# Values estimated by a neural network for real and hypothetical materials (not calculations)

Task: estimate the ML-r²SCAN result for the interface between Mg2La and cadmium telluride (001).
Answer: interfacial energy per unit area (γ_int) -1.26 J m⁻²

Task: estimate the ML-r²SCAN result for the interface between titanium disilicide and diamond(111).
Answer: interfacial energy per unit area (γ_int) 2.93 J m⁻²

Q: What does ML-r²SCAN give for the interface between AuPb2 and germanium(100)?
A: The interfacial energy per unit area (γ_int) is 0.62 J m⁻².

Q: What does ML-r²SCAN give for the interface between niobium digermanide and boron phosphide (001)?
A: The interfacial energy per unit area (γ_int) is 1.59 J m⁻².

Q: What does ML-r²SCAN give for the interface between PdSn3 and beryllium telluride (001)?
A: The interfacial energy per unit area (γ_int) is 0.55 J m⁻².

Task: estimate the ML-r²SCAN result for the interface between LaIr5 and 4H-SiC(0001).
Answer: interfacial energy per unit area (γ_int) 0.11 J m⁻²

Task: estimate the ML-r²SCAN result for the interface between PtSn2 and gallium nitride (000-1).
Answer: interfacial energy per unit area (γ_int) 1.53 J m⁻²

Q: What does ML-r²SCAN give for the interface between Ir2Si and Ga2AsP(001)?
A: The interfacial energy per unit area (γ_int) is 0.88 J m⁻².

Task: estimate the ML-r²SCAN result for the interface between titanium monoselenide and indium arsenide (100).
Answer: interfacial energy per unit area (γ_int) 0.63 J m⁻²

Task: estimate the ML-r²SCAN result for the interface between Pd3P and indium arsenide (100).
Answer: interfacial energy per unit area (γ_int) 0.56 J m⁻²

Task: estimate the ML-r²SCAN result for the interface between VCoSi and cadmium selenide (10-10).
Answer: interfacial energy per unit area (γ_int) 1.64 J m⁻²

Task: estimate the ML-r²SCAN result for the interface between VIr3 and indium phosphide (100).
Answer: interfacial energy per unit area (γ_int) 0.84 J m⁻²

Task: estimate the ML-r²SCAN result for the interface between Hf3Rh5 and InAlAs2(001).
Answer: interfacial energy per unit area (γ_int) 0.87 J m⁻²

Q: What does ML-r²SCAN give for the interface between RuSb and β-Ga2O3(100)?
A: The interfacial energy per unit area (γ_int) is 1.32 J m⁻².

Task: estimate the ML-r²SCAN result for the interface between NbNi3 and silicon(110).
Answer: interfacial energy per unit area (γ_int) -0.03 J m⁻²

Task: estimate the ML-r²SCAN result for the interface between TiPt8 and H-terminated diamond(110).
Answer: interfacial energy per unit area (γ_int) 0.79 J m⁻²

Task: estimate the ML-r²SCAN result for the interface between niobium dihydride and 3C-SiC(110).
Answer: interfacial energy per unit area (γ_int) 1.87 J m⁻²

Task: estimate the ML-r²SCAN result for the interface between HfIr3 and gallium phosphide (100).
Answer: interfacial energy per unit area (γ_int) 0.51 J m⁻²

Q: What does ML-r²SCAN give for the interface between Nb3Sb and gallium phosphide (100)?
A: The interfacial energy per unit area (γ_int) is 0.55 J m⁻².

Q: What does ML-r²SCAN give for the interface between Ta2Co and gallium phosphide (100)?
A: The interfacial energy per unit area (γ_int) is 0.53 J m⁻².

Q: What does ML-r²SCAN give for the interface between lanthanum monosulfide and 3C-SiC(100)?
A: The interfacial energy per unit area (γ_int) is 1.95 J m⁻².

Task: estimate the ML-r²SCAN result for NbZn3 on CdS(0001).
Answer: interfacial energy per unit area (γ_int) 0.52 J m⁻²

Q: What does ML-r²SCAN give for La3Sn7 on N-terminated diamond(001)?
A: The interfacial energy per unit area (γ_int) is 2.48 J m⁻².

Q: What does ML-r²SCAN give for Mg2La on InAlAs2(110)?
A: The interfacial energy per unit area (γ_int) is -1.22 J m⁻².